Learned estimates of DFT results for known or invented materials.

C<sub>14</sub>H<sub>18</sub>ClNO<sub>3</sub> (P-1) was studied in ML-r2SCAN with spin–orbit coupling, where its SOC-induced valence-band spin splitting equals 0.00 meV.

LaGa(PO<sub>4</sub>)<sub>2</sub> (P-3) was studied in ML-hybrid DFT (HSE06), where its predicted direct band gap equals 6.92 eV.

Within ML-DFT (r2SCAN), Y<sub>6</sub>PtIn<sub>5</sub> (Cmmm) is found to have an average sound velocity of 2.07 km/s.

Na<sub>3</sub>H<sub>3</sub>As<sub>2</sub> (R-3m) was studied in ML-DFT (r2SCAN), where its V/N equals 18.8 Å³ per atom.

Mg<sub>14</sub>MnSb (Amm2) was studied in ML-DFT (r2SCAN), where its CIELAB lightness equals 92.2.

Within ML-r2SCAN+U, La<sub>4</sub>Ni<sub>3</sub>AlO<sub>12</sub> (P-1) is found to have a transport spin polarisation of 100 %.

Within ML-DFT (r2SCAN), Y<sub>2</sub>Sc<sub>4</sub>Mo<sub>9</sub>O<sub>36</sub> (P2) is found to have an E(next same-spin CB) − E(lowest CB) of 0.02 eV.

Within ML-r2SCAN+U, Ca2MnBO5 (Ima2) is found to have an elastic modulus c<sub>12</sub> of 94 GPa.

Y10SbAsPd2Pt2 (P63/mmc) was studied in ML-DFT (r2SCAN), where its optical reflectivity R at 450 nm equals 38.7 %.

HfGeAs2 (P-6m2) was studied in ML-DFT (r2SCAN), where its Im ε<sub>inter</sub> at ħω = 1.25 eV equals 18.6.

Within ML-DFT (r2SCAN), Ca<sub>3</sub>SO<sub>6</sub> (P-1) (at T = 300 K) is found to have a 100 × κ<sub>C</sub>/(κ<sub>P</sub> + κ<sub>C</sub>) of 17.8.

Li24Mn3GeBr32 (I4/mmm) was studied in ML-r2SCAN+U, where its bandgap calculated with spin–orbit coupling (SOC) equals 3.33 eV.

Within ML-DFT (r2SCAN), CuTi<sub>2</sub>Fe<sub>2</sub>Rh<sub>4</sub>As<sub>3</sub> (I4/mmm) is found to have a magnetic energy difference ΔE = E<sub>other</sub> − E<sub>FM</sub> (lowest-energy other order) of -28 meV per magnetic atom.

Rb<sub>3</sub>In<sub>2</sub>I<sub>5</sub> (C2/m) was studied in ML-r2SCAN+rVV10, where its ρ equals 4.11 g/cm3.

Sn<sub>2</sub>NbSe<sub>2</sub> (P6<sub>3</sub>/mmc) was studied in ML-DFT (r2SCAN), where its DOS at E<sub>F</sub> with SOC equals 0.370 per eV per atom.

Within ML-r2SCAN+rVV10 shifted to the HSE06 gap, BHTe (C2/m) is found to have a direct absorption coefficient at 589 nm of 0.0 per μm.